Calculated results with some random noise added

approximate r2SCAN run on HfSiO4, O-site N with an adjacent O vacancy with charge -1, zircon-type (remark: At the highest saddle the closed shell isn't the lowest electronic state) finished: energy barrier for diffusion (excluding formation) (along [0 1 0]) = 4.44 eV